Approximate values: calculated results with some random noise added.

This section concerns an interstitial H atom at the Si0.5Ge0.5-on-Ge(001) interface (1.55×10¹⁴ per cm²) (remark: the alloy is an ordered stand-in), whose segregation energy (from the interior of Si0.5Ge0.5) in approximate HSE06 is about 0.13 eV.
We consider Bi in place of N at the interface of AlN on GaN(0001) (2.85×10¹⁴ per cm²), for which the approximate r²SCAN segregation energy (from the interior of GaN) is 0.0 eV.
Going by approximate r²SCAN, the segregation energy (from the interior of Si) for C substituting for Ge or Si at the Si0.5Ge0.5/Si(111) heterointerface (1.95×10¹⁴ per cm²) (remark: the alloy is an ordered stand-in) should be -0.1 eV.
Method: approximate r²SCAN; property: segregation energy (from the interior of In0.5Ga0.5P); structure: the fluorine interstitial at the interface between In0.5Al0.5P and the In0.5Ga0.5P(001) substrate (0.78×10¹⁴ per cm²); value: -0.55 eV.
Based on approximate r²SCAN, the segregation energy (from the interior of Al0.25Ga0.75As) for substitutional Bi on the As site at the Al0.25Ga0.75As/GaAs(001) interface (0.78×10¹⁴ per cm²) is estimated at -0.21 eV.
Turning to H as an interstitial at the interface of Si0.5Ge0.5 on Si(111) (1.95×10¹⁴ per cm²) (remark: the alloy is an ordered stand-in), the approximate r²SCAN segregation energy (from the interior of Si0.5Ge0.5) amounts to 0.0 eV.
We consider Al substituting for Ge or Si at the Si0.5Ge0.5/Si(111) heterointerface (1.95×10¹⁴ per cm²) (remark: the alloy is an ordered stand-in), for which the approximate HSE06 segregation energy (from the interior of Si) is about -0.3 eV.
The segregation energy (from the interior of GaAs) obtained with approximate r²SCAN for Mn_Al or Mn_Ga at the Al0.25Ga0.75As/GaAs(001) interface (1.56×10¹⁴ per cm²) is about 0.05 eV.
